Learned estimates of DFT results for materials that may not exist:

ML-r²SCAN+rVV10 on a learned potential's paths run on PdGa2Se4 (space group Pnnm), Pd migration by the vacancy mechanism, charge: 1, path: the easiest finished: Em = 1.36 eV
ML-HSE06 hybrid DFT run on YWN3 (space group Cmcm) finished: high-frequency dielectric constant ε∞ = 6.88